Calculated results with some random noise added

| Crystal | Symmetry | Case | Theory | Result |
|---|---|---|---|---|
| m-HfO$_2$ | - | H-Sn pair ($\mathrm{H_{i}}$–$\mathrm{Sn_{Hf}}$) | approximate HSE06 | binding energy (positive if they attract) (Sn_Hf(0) + H_i(-1) → Sn_Hf–H_i(-1)) -0.01 eV |
| alpha-Al2O3 | R-3c | La on Al's site next to Zr on Al's site | approximate HSE06 | transition level above valence band (+3/+2) -0.13 eV |